Output of a DFT surrogate for real and hypothetical materials.

Task: estimate the ML-r2SCAN+rVV10 with HSE06 band edges result for Pbcn Mo2C(010) on Fm-3m CaF2(111) (remark: this method failed a lab check).
Answer: barrier height Φ<sub>Bn</sub> 2.83 eV

Task: estimate the ML-r2SCAN+rVV10 with HSE06 band edges result for cubic vanadium nitride (100) on a trigonal SrMg<sub>2</sub>Sb<sub>2</sub> (0001) substrate (remark: this method failed a lab check).
Answer: barrier height Φ<sub>Bn</sub> 0.80 eV

Task: estimate the ML-r2SCAN+rVV10 with HSE06 band edges result for orthorhombic platinum silicide (101) on a cubic calcium pyrotantalate (110) substrate (remark: this method failed a lab check).
Answer: barrier height Φ<sub>Bn</sub> 1.60 eV

Q: What does ML-r2SCAN+rVV10 with HSE06 band edges give for cubic nickel (100) on a trigonal BaMg<sub>2</sub>As<sub>2</sub> (0001) substrate (remark: this method failed a lab check)?
A: The barrier height Φ<sub>Bn</sub> is 0.26 eV.

Task: estimate the ML-r2SCAN+rVV10 with HSE06 band edges result for cubic niobium nitride (100) on a cubic germanium telluride (111) substrate (remark: this method failed a lab check).
Answer: barrier height Φ<sub>Bn</sub> 0.05 eV

Task: estimate the ML-r2SCAN+rVV10 with HSE06 band edges result for Fm-3m ThP(100) on I-42d AgGaS2(110) (remark: this method failed a lab check).
Answer: barrier height Φ<sub>Bn</sub> 0.59 eV

Q: What does ML-r2SCAN+rVV10 with HSE06 band edges give for cubic LuRh<sub>2</sub> (100) on a tetragonal tin dioxide (100) substrate (remark: this method failed a lab check)?
A: The barrier height Φ<sub>Bn</sub> is -0.45 eV.

Q: What does ML-r2SCAN+rVV10 with HSE06 band edges give for P21/m HfTe3(001) on F-43m InP(110) (remark: this method failed a lab check)?
A: The barrier height Φ<sub>Bn</sub> is 0.92 eV.

Q: What does ML-r2SCAN+rVV10 with HSE06 band edges give for tetragonal PdHg (110) on a hexagonal SrIn<sub>2</sub>P<sub>2</sub> (0001) substrate (remark: this method failed a lab check)?
A: The barrier height Φ<sub>Bn</sub> is 0.94 eV.

Q: What does ML-r2SCAN+rVV10 with HSE06 band edges give for R3m NiS(10-11) on P63/mmc WS2(0001) (remark: this method failed a lab check)?
A: The barrier height Φ<sub>Bn</sub> is 1.02 eV.

Q: What does ML-r2SCAN+rVV10 with HSE06 band edges give for tetragonal Ta<sub>3</sub>B<sub>2</sub> (111) on an orthorhombic Bi<sub>2</sub>GeO<sub>5</sub> (110) substrate (remark: this method failed a lab check)?
A: The barrier height Φ<sub>Bn</sub> is 0.58 eV.

Task: estimate the ML-r2SCAN+rVV10 with HSE06 band edges result for hexagonal Mo<sub>2</sub>GaC (0001) on a rhombohedral ferric oxide (0001) substrate (remark: this method failed a lab check).
Answer: barrier height Φ<sub>Bn</sub> 0.89 eV